ML-r²SCAN+rVV10 with HSE06 band edges predicts that a film of Nb (110) on LaGaO3 (010) has a ΦBn of 2.0 eV.